Surrogate-model predictions

We ran estimated DFT-HSE06 on a rhenium–vacancy defect pair (Re_Cd–V_Cd) in CdTe (remark: shallow levels aren't counted) and found that its (−/+) CTL below the CBM is 1.19 eV.

We ran estimated DFT-HSE06 on an indium–sulfur defect pair (In_Hf–S_O) in ordered Hf0.5Zr0.5O2 (#7) (ordered alloy phase) (remark: shallow levels aren't counted) and found that its (+/3+) CTL above the VBM is 1.8 eV.